Surrogate-model predictions (not simulated directly)

[ML-r²SCAN+rVV10 with HSE06 band edges] Pt3Sn(111) on LaPO4(001) (monazite structure): electron barrier = 3.88 eV